Estimates for ideal, clean interfaces

ML-predicted r²SCAN+rVV10 gives P42/mnm MoO2(100) on R-3 La4Ti3O12(01-12) (remark: this method failed a lab check: work of separation) a W_sep of 1.01 J/m².